Values estimated by a neural network for possibly hypothetical materials (not calculations):

[ML-r²SCAN] P in the Al matrix (T = 450 K): intergranular segregation free energy = -0.6 eV